Predictions of a model fitted to DFT for materials that may not exist (not simulated directly)

HfZrMgLaOx glass (Hf:Zr:Mg:La = 57:21:16:6) was studied in ML-r2SCAN (remark: a learned potential made the glass), where its static dielectric constant equals 19.9.
Within ML-HSE06, Bi2Cu2O2TeSe (P4mm) is found to have a predicted band gap of 0.51 eV.